Crystal	Symmetry	Theory	m_h [mₑ]
Mn4(PO4)3	Cc	ML-r2SCAN+U	7.7
monoclinic potassium barium uranium telluride (K3Ba2UTe6)	C2/m, monoclinic	ML-r2SCAN+rVV10	3.8
monoclinic mercury selenide (Hg2Se5)	Cc, monoclinic	ML-r2SCAN	1.03
triclinic Tb2Co(SO4)2(GeO3)2	P-1, triclinic	ML-r2SCAN+U	15.5
tetragonal copper gallium aluminum sulfide (Cu2GaAlS4)	I-4, tetragonal	ML-r2SCAN	1.25
B7H8AuIN2O2	I-4c2	ML-r2SCAN+rVV10	2.49
triclinic calcium niobium vanadium oxide (Ca2NbVO6)	P-1, triclinic	ML-r2SCAN+U	7.4
La2AgScTe5	Cmc21	ML-r2SCAN+rVV10	0.47
KCrP2O7	P2	ML-r2SCAN	9.9
Na2MgS2	Ibam	ML-r2SCAN+rVV10	1.92
As15H24Cl16	P21/c	ML-r2SCAN+rVV10	5.1
Ra2NpF8	C2/m	ML-r2SCAN	48